crystal  symmetry  theory  bulk modulus [GPa]
CaB2S4  Cc  ML-r²SCAN  41.7